Machine-learning estimates, not calculations

Im-3m V(110) on P4/mmm NbIr(101)
functional: ML-r2SCAN+rVV10
work of separation: 5.48 J/m²

F-43m InP(110) covered by Fd-3m Bi2Ir2O7(110)
functional: ML-r2SCAN+rVV10
remark: this method failed a lab check: work of separation
work of separation: 1.67 J/m²

Fm-3m SrO(100) covered by P63mc CdS(10-10)
functional: ML-r2SCAN+rVV10
work of separation: 0.73 J/m²

Fd-3m YNi2(110) on I41/a HfGeO4(001)
functional: ML-r2SCAN+rVV10
remark: this method failed a lab check: work of separation
work of separation: 2.59 J/m²

P63/mmc Ru2B3(10-12) covered by P-6m2 MoP(10-10)
functional: ML-r2SCAN+rVV10
work of separation: 3 J/m²

Pm-3m CsHgF3(100) covered by P42/mnm IrO2(110)
functional: ML-r2SCAN+rVV10
remark: this method failed a lab check: work of separation
work of separation: 1.72 J/m²

N-ended antiperovskite-type Ti3AlN(111)/Sc(0001) interface
functional: ML-r2SCAN+rVV10
remark: this method has passed no lab check, and failed one on pairs that react
work of separation: 3.8 J/m²

Pbcn Rh2S3(001) covered by R-3m B6As(10-11)
functional: ML-r2SCAN+rVV10
work of separation: 3.13 J/m²

I4/mcm Nb5Si3(100) covered by Cmcm Hf3AlN(021)
functional: ML-r2SCAN+rVV10
work of separation: 3.95 J/m²

I41/amd MoB(001) on P63/mmc Tl(0001)
functional: ML-r2SCAN+rVV10
work of separation: 1.69 J/m²

P-3m1 La2O3(0001) covered by R-3m Th3N4(0001)
functional: ML-r2SCAN+rVV10
work of separation: 2.23 J/m²

P42/mmc PtS(110) covered by I-42d CuAlS2(101)
functional: ML-r2SCAN+rVV10
work of separation: 1.24 J/m²

Pnma GeS(100) covered by Pm-3m TbMg(111)
functional: ML-r2SCAN+rVV10
remark: this method failed a lab check: work of separation
work of separation: 2.49 J/m²

Pm-3m TbHg(100) covered by P42/n Hf3Ge(100)
functional: ML-r2SCAN+rVV10
work of separation: 3.32 J/m²

Pmmn RuB2(100) covered by P-6m2 WC(10-10)
functional: ML-r2SCAN+rVV10
work of separation: 4.33 J/m²

Cmce Ga(100) on P63/mmc Hf3Al3C5(0001)
functional: ML-r2SCAN+rVV10
work of separation: 2.24 J/m²

I4/mmm VNi3(001) covered by P4132 Nb3Al2C(100)
functional: ML-r2SCAN+rVV10
work of separation: 4.68 J/m²

Pm-3m YZn(111) covered by Pm-3m SrTl(111)
functional: ML-r2SCAN+rVV10
work of separation: 1.81 J/m²

P-3m1 MgI2(01-11) on P4/nmm AgLaOS(102)
functional: ML-r2SCAN+rVV10
work of separation: 0.69 J/m²

Fm-3m GeTe(110) covered by Fm-3m LaS(100)
functional: ML-r2SCAN+rVV10
remark: this method failed a lab check: work of separation
work of separation: 1.11 J/m²

Pm-3m MgPd(100) covered by I4/mcm Ni2B(101)
functional: ML-r2SCAN+rVV10
work of separation: 3.61 J/m²

R-3m KLaS2(0001) covered by P-3c1 Mg4Ta2O9(0001)
functional: ML-r2SCAN+rVV10
work of separation: 0.71 J/m²

Immm Li2PdO2(011) covered by P4/mbm RbAlF4(100)
functional: ML-r2SCAN+rVV10
work of separation: 0.56 J/m²

Cmcm ScGe(001) covered by Fm-3m ErAs(100)
functional: ML-r2SCAN+rVV10
work of separation: 1.24 J/m²